Values estimated by a neural network for known or invented materials (not simulated directly)

With ML-r2SCAN, we obtain for cubic Li<sub>3</sub>In in Pm-3m a resistivity at 300 K of 13 μΩ cm.
Calculations on KGaSe2 in C2221 with ML-r2SCAN+rVV10 yield an estimated band gap of 2.5 eV.